A fitted model's guesses for possibly hypothetical materials (not calculations):

When CeTi2FeSiIr (space group Pnma) is calculated with ML-DFT (r2SCAN), the electronic density of states at the Fermi level N(EF) is 0.75 per eV per atom.

We ran ML-r2SCAN with HSE06 band edges on the point defect H_i in BeSnP2 (beryllium tin phosphide) (space group I-42d) (in the growth that favours it most) (remark: further charges may be stable) and found that its energy of formation for net charge +1 with the electron chemical potential at the VBM is 0.96 eV.

When Ca2Pd4Sn3As (calcium palladium tin arsenide) (space group P-4m2) is calculated with ML-DFT (r2SCAN), the cohesive energy Ec is 4.00 eV/atom.

When La3Ni5B2 (lanthanum nickel boride) (space group P4/mbm) is calculated with ML-DFT (r2SCAN) (remark: probably metallic, and in good metals electrons carry most of the heat), the minimum lattice thermal conductivity κ_min is 0.740 W m-1 K-1.

When CBi2Te (space group R-3m) is calculated with ML-r2SCAN+rVV10 (remark: probably metallic, and in good metals electrons carry most of the heat), the minimum lattice thermal conductivity κ_min is 0.419 W m-1 K-1.

We ran ML-r2SCAN+U on CoSnNbO6 (cobalt tin niobium oxide) (space group P-31m) and found that its electron DOS effective mass is 3.6 m_0.

We ran ML-DFT (r2SCAN) on VNiRhO (vanadium nickel rhodium oxide) (space group I-4m2) and found that its magnetization is 0.046 T.

When Na3MoF8 (sodium molybdenum fluoride) (space group Cmc21) is calculated with ML-r2SCAN+U shifted to the HSE06 gap, the direct absorption onset at α = 1 μm⁻¹ is 4.25 eV.

When LiPdPO4 (space group Cmcm) (at 300 K) is calculated with ML-r2SCAN+U, the percent 4-phonon contribution to τ⁻¹ of heat-carrying phonons is 12.0.

We ran ML-DFT (r2SCAN) on Mg32ZnAg7Se14S2 (space group Cmcm) and found that its interband contribution to ε2 at 0.75 eV is 25.5.

When CaY3Mg6 intermetallic (space group P21/m) is calculated with ML-DFT (r2SCAN), the D(EF) is 0.696 per eV per atom.

When AlAs1−xSbx (x = 0.875)/Al0.125Ga0.875As0.3125Sb0.6875, pseudomorphic on Al0.75Ga0.25Sb(001) is calculated with ML-HSE06 with spin–orbit coupling, the predicted bandgap of AlAs0.125Sb0.875 is 1.46 eV.